- In₂Hg₃Te₅S in R3: ML-G0W0 with spin-orbit coupling predicted band-gap energy 0.80 eV
- CuAl₆(AsO₄)₄(OH)₈·4H₂O in P-1: ML-HSE06 predicted band-gap energy 4.42 eV